Approximate values: calculated results with some random noise added.

Within the approximate HSE06 approximation, the segregation energy (from the interior of Si0.5Ge0.5) for Al_Ge or Al_Si at the Si0.5Ge0.5/Ge(001) heterointerface (1.55×10¹⁴ per cm²) (remark: the alloy is an ordered stand-in) takes the value -0.15 eV.
For the segregation energy (from the interior of Si0.25Ge0.75) for As_Ge or As_Si at the Ge/Si0.25Ge0.75(001) heterointerface (0.79×10¹⁴ per cm²) (remark: the alloy is an ordered stand-in), the approximate r2SCAN value is about 0.0 eV.
If approximate r2SCAN is used for In substituting for Al or Ga at the AlAs/GaAs(001) interface (0.78×10¹⁴ per cm²), the resulting segregation energy (from the interior of AlAs) is about 0.0 eV.
At the approximate r2SCAN level, the segregation energy (from the interior of GaP) for Li in an interfacial interstitial site of the GaP/Si(001) heterostructure (0.84×10¹⁴ per cm²) is about -0.34 eV.
For sulfur occupying germanium or silicon sites at the interface of silicon grown on (001)-oriented Si0.75Ge0.25 (1.66×10¹⁴ per cm²) (remark: the alloy is an ordered stand-in), the segregation energy (from the interior of Si0.75Ge0.25) at the approximate HSE06 level of theory is -0.02 eV.
Note that the approximate HSE06 segregation energy (from the interior of Si) for Sn in place of Ge or Si at the interface of Ge on Si(111) (1.95×10¹⁴ per cm²) is about -0.11 eV.
If you need the segregation energy (from the interior of InP) for Bi substituting for As or P at the In0.5Al0.5As/InP(001) interface (1.43×10¹⁴ per cm²), approximate r2SCAN gives -0.08 eV.
The table lists the approximate r2SCAN segregation energy (from the interior of Ge) for H as an interstitial at the interface of Si0.5Ge0.5 on Ge(001) (0.78×10¹⁴ per cm²) (remark: the alloy is an ordered stand-in) as -0.14 eV.
In approximate r2SCAN, the segregation energy (from the interior of Si) associated with Si0.75Ge0.25 on (001) Si with B substitution for either Ge or Si at the interface (1.69×10¹⁴ per cm²) (remark: the alloy is an ordered stand-in) is -0.17 eV.
As for B substituting for Ga or In at the In0.5Ga0.5P/GaAs(001) interface (0.78×10¹⁴ per cm²), the segregation energy (from the interior of In0.5Ga0.5P) with approximate r2SCAN comes out at -0.02 eV.
The segregation energy (from the interior of In0.25Ga0.75As) for F as an interstitial at the interface of In0.25Ga0.75As on GaAs(001) (1.56×10¹⁴ per cm²), according to approximate HSE06, is about 0.06 eV.
